At the ML-HSE06 level, BaUNbO6 (P-31c, #163) shows an optical dielectric constant of 3.75.
According to ML-HSE06, Rb4ZnCu3F12 (C2/c) has an optical dielectric constant of 2.25.
According to ML-r²SCAN, CuHgGaTe3 (Cm) has a r2SCAN electronic dielectric constant of 13.3.
According to ML-r2SCAN and r2SCAN+rVV10, K4CdBr6 (R-3c) has an optical dielectric constant of 2.87.
At the ML-r²SCAN level, Na2Ga2SiNi2S10 (Fdd2, #43) shows a r2SCAN electronic dielectric constant of 6.61.
At the ML-r2SCAN and r2SCAN+rVV10 level, ZnSiS2O (P-3, #147) shows an optical dielectric constant of 4.09.
At the ML-r2SCAN+U and HSE06 level, HfV3O9 (Cc) shows an optical dielectric constant of 3.88.
According to ML-r²SCAN, RbNb(AsO4)2 (C2/m) has an optical dielectric constant of 3.14.